However they are worded, all statements below give machine-learned estimates of the named method's results, not calculations or measurements. Some random noise has been added.

What does ML-estimated r2SCAN give for the best-site segregation energy of Ti2Pd on Ge(111) with a substitutional As atom at the interface (remark: an idealized interface)? -1.66 eV.
ML-estimated r2SCAN puts the segregation energy (energy change on moving the dopant from inside the semiconductor to its most stable interface site) for substitutional Ga at the interface of Ge(110) with an overlayer of Nb3Ga (relaxed from COD 1522559) (remark: an idealized interface) at about -0.36 eV.
Based on ML-estimated r2SCAN, the segregation energy per atom (most stable interface position minus a position inside the semiconductor) for interstitial Pt at the interface between NbN (rock salt) and Si(001) (remark: an idealized interface) is estimated at about -1.34 eV.
The energy of segregation (dopant at the optimal interface site minus dopant in the semiconductor) obtained with ML-estimated r2SCAN for a substitutional As atom at the Co/Si(001) interface (remark: an idealized interface) is -0.53 eV.
Using ML-estimated r2SCAN, we find that the segregation energy per atom (most stable interface position minus a position inside the semiconductor) for Ga occupying one Si site sitting between the IrO2 film and the Si(110) surface (remark: an idealized interface) is -0.36 eV.
Method: ML-estimated r2SCAN; property: segregation energy; structure: Al substituting for Si at the interface of Li on Si(001) (remark: an idealized interface); value: -1.5 eV.
ML-estimated r2SCAN energy of segregation (dopant at the optimal interface site minus dopant in the semiconductor) for an interstitial B atom at the interface of SrSi on Si(110) (remark: an idealized interface): -3.70 eV.
Modelling Sb at a site normally held by Si placed at the Pd5B2-on-Si(001) interface (remark: an idealized interface) with ML-estimated r2SCAN, one finds that the dopant segregation energy (positive if the dopant prefers the semiconductor interior to every interface site) is -1.53 eV.
If you need the segregation energy per dopant atom for N at a site normally held by Si where Nb3In meets Si(111) (remark: an idealized interface), ML-estimated r2SCAN gives -3.0 eV.
In the case of an interstitial Li atom at the interface of SiGe(001) with an overlayer of Rh2Ge (Co2Si type) (remark: an idealized interface), the interface segregation energy (referenced to the dopant inside the semiconductor, negative if the best interface site attracts it) from ML-estimated r2SCAN is -0.8 eV.
Note that the ML-estimated r2SCAN best-site segregation energy (interface minus semiconductor interior) for P on the Si sublattice at the junction of IrSi and Si(110) (remark: an idealized interface) is -0.32 eV.
Within the ML-estimated r2SCAN approximation, the segregation energy (energy change on moving the dopant from inside the semiconductor to its most stable interface site) for an interface between TaN (rock salt) and Si(111) containing an extra H atom between lattice sites (remark: an idealized interface) takes the value about -1.5 eV.
Evaluating the segregation energy (negative when the best interface site is more stable than a site inside the semiconductor) for interstitial Li at the Pt/Si(111) interface (remark: an idealized interface) with ML-estimated r2SCAN gives about -0.6 eV.
Question: For an extra Zn atom between lattice sites at the interface that Si(001) forms with RhGa (remark: an idealized interface), what is the segregation energy (minimum dopant energy over interface sites minus its energy within the semiconductor) in ML-estimated r2SCAN? Answer: -2.08 eV.
Estimated minimum segregation energy (interface minus semiconductor interior, at the most favourable site) for an interface between amorphous Sc0.6La0.4O1.5 and Si(001) containing one Ge atom in place of a host Si atom (remark: an idealized interface; a learned potential made the glass) (ML-estimated r2SCAN): about 0.09 eV.
Density functional theory with ML-estimated r2SCAN puts the interface segregation energy for a substitutional P atom at the interface of Si(001) with an overlayer of Pb (fcc) (remark: an idealized interface) at -1.2 eV.
For a single Co interstitial at the buried interface of Cr3Si-covered SiGe(110) (remark: an idealized interface), we find the ML-estimated r2SCAN interfacial dopant segregation energy to be -2.61 eV.
